# Machine-learning estimates for materials that may not exist

According to ML-r2SCAN+rVV10, the (101) surface of Ba2Sr2AsPC2 (space group P21) has a surface energy of 0.61 J m-2.